Learned estimates of DFT results for known or invented materials.

[ML-r²SCAN+U] CaF4V in No. 63: hole effective mass along the c axis = 16 mₑ
[ML-r²SCAN+rVV10] Na3PaAs4 in Cmmm: hole effective mass along the c axis = 1.0 mₑ
[ML-r²SCAN] N2SnSr in No. 166: hole effective mass along the c axis = 1.5 mₑ
[ML-r²SCAN+U] BiNbO4 in No. 30: hole effective mass along the c axis = 2.1 mₑ
[ML-r²SCAN] AlO4Ta in No. 152: hole effective mass along the c axis = 4 mₑ
[ML-r²SCAN+rVV10] LaPSrTe in No. 8: hole effective mass along the c axis = 0.9 mₑ
[ML-r²SCAN+rVV10] Ba2Ca2Sb2Se in No. 139: hole effective mass along the c axis = 0.3 mₑ
[ML-r²SCAN] F6RbScZn in No. 74: hole effective mass along the c axis = 8 mₑ
[ML-r²SCAN+rVV10] H24C23S2N6 in Cmcm: hole effective mass along the c axis = 4 mₑ
[ML-r²SCAN+rVV10] Ge2H6O6Sr in No. 19: hole effective mass along the c axis = 8 mₑ
[ML-r²SCAN+rVV10] NF3·HF in No. 2: hole effective mass along the c axis = 14 mₑ
[ML-r²SCAN] Be2MoS8Sc3 in No. 35: hole effective mass along the c axis = 2.3 mₑ